{"formula": "NiTiO", "sg": "Cmmm", "xc": "ML-r2SCAN meta-GGA", "net moment [μB per atom]": 0.00}
{"formula": "SrBi16Ni7O48", "sg": "C2/m", "xc": "ML-r2SCAN+U", "net moment [μB per atom]": 0.00}
{"formula": "Zr18Ga4FeCo6Au4", "sg": "Pm", "xc": "ML-r2SCAN meta-GGA", "net moment [μB per atom]": 0.00}
{"formula": "ScLu2Cu", "sg": "I4/mmm", "xc": "ML-r2SCAN meta-GGA", "net moment [μB per atom]": 0.00}
{"formula": "Pb4Sn2TaPO13", "sg": "P21", "xc": "ML-r2SCAN meta-GGA", "net moment [μB per atom]": 0.00}
{"formula": "La5N", "sg": "I4/m", "xc": "ML-r2SCAN meta-GGA", "net moment [μB per atom]": 0.00}
{"formula": "Ta3Mo7", "sg": "C2/m", "xc": "ML-r2SCAN meta-GGA", "net moment [μB per atom]": 0.00}
{"formula": "Ba2Zn2GaP", "sg": "Cmc21", "xc": "ML-r2SCAN meta-GGA", "net moment [μB per atom]": 0.00}